LaMnF6 in C2/c | ML-r²SCAN+U and HSE06 | high-frequency dielectric constant ε∞: 2.42